Task: estimate the ML-r²SCAN result for orthorhombic AsSc5Se4 in Immm, no. 71.
Answer: Young's modulus 125 GPa

Task: estimate the ML-r²SCAN result for rhombohedral PdRu2Sc4Zn in R-3m, no. 166.
Answer: Poisson's ratio ν 0.335

Task: estimate the ML-r²SCAN result for orthorhombic GeS2 in I2_12_12_1, no. 24.
Answer: average LO phonon energy 35.4 meV

Q: What does ML-r2SCAN+rVV10 give for orthorhombic MnSb2Sr2 in Ibam, no. 72 (at 300 kelvin)?
A: The lattice contribution to the thermal conductivity is 2.31 W/mK.

Q: What does ML-r²SCAN give for monoclinic P4Pd4TiY2 in Pm, no. 6?
A: The real part of the relative permittivity at 633 nm is 8.0.

Task: estimate the ML-r2SCAN shifted to the HSE06 gap result for triclinic Bi2Ca2Gd2O15SiZn3 in P-1, no. 2.
Answer: double refraction for 589 nm light 0.058

Q: What does ML-HSE06 give for monoclinic BiRb2Te4Y in P2/m, no. 10?
A: The estimated minimum vertical gap between the valence and conduction bands is 2.15 eV.

Q: What does ML-r²SCAN give for tetragonal C3Ga13Hf3Si2Ti6 in P4/mbm, no. 127?
A: The Debye temperature TD is 461 K.